Machine-learning estimates, not calculations

Formula  Method  Remark  Result
Ir(111)/CrB-type TaB(101) interface  estimated r²SCAN+rVV10  this method has passed no lab check, and failed one on pairs that react  separation work 5.15 J/m^2
HfSe3(001) (P21/m) deposited on B6O(0001) (R-3m)  estimated r²SCAN+rVV10  -  ideal work of separation (W_sep) 1.16 J/m^2
Ca4As2O(001) (I4/mmm) deposited on PbTiO3(100) (Pm-3m)  estimated r²SCAN+rVV10  -  ideal work of separation (W_sep) 1.1 J/m^2
FeS2(100) (Pa-3) deposited on ZnGeN2(010) (Pna21)  estimated r²SCAN+rVV10  -  ideal work of separation (W_sep) 2.25 J/m^2
Sb2Se3(101) (Pnma) deposited on Cu3NbSe4(100) (P-43m)  estimated r²SCAN+rVV10  -  ideal work of separation (W_sep) 0.53 J/m^2
ErAs(100) (Fm-3m) deposited on Na2S(111) (Fm-3m)  estimated r²SCAN+rVV10  this method failed a lab check: work of separation  ideal work of separation (W_sep) 0.49 J/m^2
ZnO(11-20) (P63mc) deposited on HfZrO4(102) (P21) [ferroelectric hafnia (210)]  estimated r²SCAN+rVV10  -  ideal work of separation (W_sep) 1.57 J/m^2
Fd-3m YIr2(110) on Fm-3m CdF2(110)  estimated r²SCAN+rVV10  this method failed a lab check: work of separation  ideal work of separation (W_sep) 2.55 J/m^2
Pd(001)/olivine-type BeAl2O4(101) interface  estimated r²SCAN+rVV10  this method failed a lab check: a work of adhesion's change between two substrates  separation work 1.52 J/m^2
Cr2AlC(0001) (P63/mmc) deposited on Ag2SO4(001) (Fddd)  estimated r²SCAN+rVV10  this method failed a lab check: work of separation  ideal work of separation (W_sep) 2.33 J/m^2
NiAl(110)/N-terminated δ-MoN-type MoN(11−20) interface  estimated r²SCAN+rVV10  this method has passed no lab check, and failed one on pairs that react  separation work 1.63 J/m^2
Hf(10-10) (P63/mmc) deposited on PtAl(100) (P213)  estimated r²SCAN+rVV10  -  ideal work of separation (W_sep) 3.58 J/m^2
Pm-3m ScPd3(100) on R-3m B13C2(0001)  estimated r²SCAN+rVV10  -  ideal work of separation (W_sep) 3.75 J/m^2
CaTi2O4(001) (Cmcm) deposited on NbP(001) (I41md)  estimated r²SCAN+rVV10  -  ideal work of separation (W_sep) 2.49 J/m^2
ZnAs(001) (Pbca) deposited on KLaO2(10-14) (R-3m)  estimated r²SCAN+rVV10  -  ideal work of separation (W_sep) 0.62 J/m^2
TiB2(0001) (P6/mmm) deposited on CuAlTe2(103) (I-42d)  estimated r²SCAN+rVV10  this method failed a lab check: work of separation  ideal work of separation (W_sep) 2.9 J/m^2
CoSn2(100) (I4/mcm) deposited on CdS(10-10) (P63mc)  estimated r²SCAN+rVV10  this method failed a lab check: work of separation  ideal work of separation (W_sep) 0.67 J/m^2
CdCl2(0001) (R-3m) deposited on CaSO4(001) (Cmcm)  estimated r²SCAN+rVV10  -  ideal work of separation (W_sep) 0.2 J/m^2
Fm-3m Ir(111) on P42/mnm MnF2(110)  estimated r²SCAN+rVV10  this method failed a lab check: work of separation  ideal work of separation (W_sep) 0.74 J/m^2
Ti(0001) (P63/mmc) deposited on CuGaSe2(110) (I-42d)  estimated r²SCAN+rVV10  this method failed a lab check: work of separation  ideal work of separation (W_sep) 2.8 J/m^2
NiSb2(010) (Pnnm) deposited on MoC(11-20) (P-6m2)  estimated r²SCAN+rVV10  -  ideal work of separation (W_sep) 2.54 J/m^2
Ag(111) (Fm-3m) deposited on Cu3Au(100) (Pm-3m)  estimated r²SCAN+rVV10  -  ideal work of separation (W_sep) 2.78 J/m^2
I-42d CdGeAs2(101) on F-43m ZnTe(100)  estimated r²SCAN+rVV10  -  ideal work of separation (W_sep) 0.52 J/m^2
Rh(111)/orthorhombic perovskite-type YAlO3(001) interface  estimated r²SCAN+rVV10  this method failed a lab check: a work of adhesion's change between two substrates  separation work 1.72 J/m^2
Tl2PtCl6(111) (Fm-3m) deposited on K3Sb(10-10) (P63/mmc)  estimated r²SCAN+rVV10  -  ideal work of separation (W_sep) 0.62 J/m^2
Pm-3m LaMg(100) on Fdd2 Y3Ge5(011)  estimated r²SCAN+rVV10  -  ideal work of separation (W_sep) 2.69 J/m^2
P4/mmm TiAl(101) on R-3c AlF3(0001)  estimated r²SCAN+rVV10  this method failed a lab check: work of separation  ideal work of separation (W_sep) 1.25 J/m^2
MgAg(100) (Pm-3m) deposited on AuBr(001) (P42/ncm)  estimated r²SCAN+rVV10  this method failed a lab check: work of separation  ideal work of separation (W_sep) 1.21 J/m^2
Fm-3m Li3Sb(111) on R-3m NaLuS2(0001)  estimated r²SCAN+rVV10  -  ideal work of separation (W_sep) 0.77 J/m^2
LaGa2(10-12) (P6/mmm) deposited on Ti3InN(100) (Pm-3m)  estimated r²SCAN+rVV10  -  ideal work of separation (W_sep) 2.55 J/m^2
SrAu2O4(100) (I41/a) deposited on As2Te3(100) (C2/m)  estimated r²SCAN+rVV10  -  ideal work of separation (W_sep) 1.38 J/m^2
R-3m BaSiF6(10-10) on F-43m BeS(100)  estimated r²SCAN+rVV10  -  ideal work of separation (W_sep) 0.57 J/m^2